Surrogate-model predictions

P63/mmc Ta2AlC(0001) on Pnma IrSi(011) / ML-predicted r2SCAN+rVV10 / work of separation W_sep: 4.76 J/m^2
Mg₃Sb₂(0001)/Ag₃AsS₄(010) junction / ML-predicted r2SCAN+rVV10 / work of separation W_sep: 1.11 J/m^2
LiNbO₂(0001)/Er₂O₂Se(0001) junction / ML-predicted r2SCAN+rVV10 / work of separation W_sep: 0.87 J/m^2
C2/m NbSb2(20-1) on P4/mmm FePd(001) / ML-predicted r2SCAN+rVV10 / work of separation W_sep: 3.11 J/m^2
PtAl(100)/Rh(111) junction / ML-predicted r2SCAN+rVV10 / work of separation W_sep: 3.67 J/m^2
NaTmS₂(101̄4)/hexagonal BN(0001) junction / ML-predicted r2SCAN+rVV10 / work of separation W_sep: 0.29 J/m^2
Bi(011̄2)/LiI(110) junction / ML-predicted r2SCAN+rVV10 (remark: this method failed a lab check: work of separation) / work of separation W_sep: 0.2 J/m^2
Pnma Ca2SiO4(010) on R-3c Fe2O3(01-12) / ML-predicted r2SCAN+rVV10 / work of separation W_sep: 1.38 J/m^2
P-421c Pd4S(001) on I4/mmm CaO2(001) / ML-predicted r2SCAN+rVV10 (remark: this method failed a lab check: work of separation) / work of separation W_sep: 1.07 J/m^2
Pb(111)/Co₂Al₉(011) junction / ML-predicted r2SCAN+rVV10 / work of separation W_sep: 1.62 J/m^2
Pt₃Te₄(0001)/CuInO₂(011̄2) junction / ML-predicted r2SCAN+rVV10 (remark: this method failed a lab check: work of separation) / work of separation W_sep: 0.64 J/m^2
W₂C(101)/CuAu(110) junction / ML-predicted r2SCAN+rVV10 / work of separation W_sep: 3.61 J/m^2